At the ML-r²SCAN with HSE06 band edges level, the TaCr2/gallium nitride (0001) interface (remark: this method failed a lab check) shows an electron barrier of 0.57 eV.
According to ML-r²SCAN on a learned potential's paths, vacancy-mediated Zn self-diffusion in ZnIn2HfO6 in R3, rhombohedral (ion charge: 2, path: the easiest) has a migration barrier of 2.73 eV.
At the ML-r2SCAN level, Sr2ZnN2 in C2/m, monoclinic (T = 300 K) shows an isotopically pure lattice thermal conductivity of 5.1 W/(m K).
At the ML-r²SCAN+rVV10 with HSE06 band edges level, the orthorhombic Na2PtO2(001)/tetragonal copper(I) sulfide (100) interface shows a valence offset (film less substrate) of 0.25 eV.
At the ML-r²SCAN+rVV10 level, Na2ThBrF5 in I4mm shows a hole mass of 2.27 m_e.
According to ML-r²SCAN+U, the (010) surface of MnPdO3F in P-1 has an ionization potential of 7.15 eV.
At the ML-r²SCAN+rVV10 level, SrPt in Pnma, orthorhombic shows a formation energy of -0.86 eV per atom.
At the ML-r2SCAN level, amorphous 67SnO2·18ZnO·15HfO2 (remark: a learned potential made the glass) shows a static dielectric constant of 15.3.
At the ML-r²SCAN with HSE06 band edges level, a N_O center in Ba6Al2Te3O18 in Immm, orthorhombic (remark: further charges may be stable) shows a transition level above valence band (0/-1) of 2.05 eV.
According to ML-HSE06, the (0001) surface of BiNb7O19 in P-6c2 (from the bulk band edges) has an ionization potential of 9.13 eV.
According to ML-r2SCAN, the (113) surface of Nd2Mg3Pt15 in P4/mmm has a surface energy of 1.63 J/m².
At the ML-r²SCAN with HSE06's shift level, amorphous Ge46In10Se44 (remark: a learned potential made the glass; this method failed a lab check) shows an estimated Tauc gap of 0.55 eV.
According to ML-r2SCAN, amorphous Y32Nb30Si26Ti12 oxide (remark: a learned potential made the glass) has a formation energy of -3.14 eV/atom.
At the ML-r²SCAN and r²SCAN+rVV10 level, Lu2CdGa4Te6Se4 in P-1, triclinic shows a static dielectric constant of 12.1.
According to ML-r²SCAN+rVV10, amorphous 56.2Al2O3·43.8TeO2 (remark: a learned potential made the glass) has a density of 4.10 g/cm³.
According to ML-r²SCAN+rVV10, Ga4Cu2Ni5Te6Au3(112) in P4/mmm, tetragonal has a surface energy of 0.69 J/m².
At the ML-r²SCAN+rVV10 level, amorphous P46Ge25Se21Te8 (remark: a learned potential made the glass) shows a formation energy of 0.04 eV/atom.
According to ML-r2SCAN, Nb2Co2GaBi(101) in I-42d, tetragonal (from the bulk band edges) has an ionization potential of 4.42 eV.
At the ML-r2SCAN level, the (001) surface of Mn5GeSi2 in I4/mcm shows a work function of 4.19 eV.
According to ML-r²SCAN+rVV10, 1L bismuth telluride contacted by tin(100) has a unrelaxed work of separation of 0.40 J/m².
According to ML-r²SCAN+U, Fe7Ni5Sb7Pb7O43 in Cmm2 has a shear modulus of 74 GPa.
According to ML-r2SCAN, Te4Pd3S4 in P1, triclinic has a plasma frequency of 1.92 eV.
At the ML-HSE06 + spin-orbit coupling level, a Cd0.3125Hg0.6875Te/Mg0.125Cd0.875Te heterostructure, pseudomorphic on CdTe(001) (remark: this method failed a lab check) shows a hole barrier from the first layer into the second of 0.41 eV.
At the ML-HSE06 level, BaAg2SnS4 in I222 shows a formation energy of -0.91 eV per atom.